Crystal & Symmetry & System & Theory & Result \\
\hline
CaZr$_{2}$Ti$_{6}$Mo$_{2}$N$_{11}$ & R$\bar{3}$m, No. 166 & (0001)-oriented surface & ML-DFT (r2SCAN) & r²SCAN adsorption energy of O -0.65 eV \\
Dy6Zr3Mn6Co14Ni7 & R-3m & (0001) surface & ML-RPBE & ΔE_H (RPBE) -0.61 eV \\
ordered Mg$_{0.8}$Zn$_{0.2}$O & I4/m, No. 87 & (001)-oriented surface & ML-RPBE & ΔE_H (RPBE) 1.44 eV \\
RhTaMoO$_{7}$ & Cc, No. 9 & (101)-oriented surface & an ML model of the study of adsorption in HSE06+D4 (starting from r2SCAN+rVV10's structures) & adsorption energy of hydrogen from HSE06 with the D4 dispersion correction -1.73 eV \\